| formula | space group | case | functional | remark | result |
|---|---|---|---|---|---|
| HfCoRhCu | Pmmm | - | ML-r2SCAN meta-GGA | - | bulk over shear modulus 2.1 |
| AgBaBi | P6₃mc, hexagonal | silver self-interstitial (Agᵢ), in the growth regime where the defect forms most readily | ML-r2SCAN+rVV10 with HSE06 band edges | further charges may be stable | formation energy with Fermi level at valence band top (charge +1) 1.4 eV |
| Ba₂MoNi₂SbW₃ | Imma, orthorhombic | - | ML-r2SCAN+rVV10 | - | interband ε2 (0.75 eV) 22 |
| CoIrZr₄ | P4/mmm, tetragonal | - | ML-r2SCAN meta-GGA | - | interband ε2 (2 eV) 24 |
| BiP₃Se₂Y₆ | C2/m, monoclinic | - | ML-r2SCAN meta-GGA | - | Young's modulus 131 GPa |
| CaRh₆Zn₆ | Immm, orthorhombic | - | ML-r2SCAN meta-GGA | - | cohesive energy 3.7 eV/atom |
| RhPdIn6 | C2/m | - | ML-r2SCAN meta-GGA | - | permittivity at 633 nm (ε2) 23 |
| Cu₄Ho₃Zn₄ | Immm, orthorhombic | - | ML-r2SCAN meta-GGA | - | width of hyperbolic range 0.00 eV |
| Fm-3m CaF2(110) on I41/amd HfSiO4(110) | - | - | ML-r2SCAN+rVV10 with HSE06 band edges | - | conduction offset (film less substrate) 0.5 eV |
| GaRuO4 | P-421m | - | ML-r2SCAN meta-GGA | - | electron polaron mass 2.1 m_e |
| Br₂SSr₂ | Pnma, orthorhombic | - | ML-r2SCAN+rVV10 | - | volume 31 Å³/atom |
| film of Pt(111) on Nb-ended Nb₂AlC(0001) (211 MAX type) | - | - | ML-r2SCAN+rVV10 | - | spacing 2.2 Å |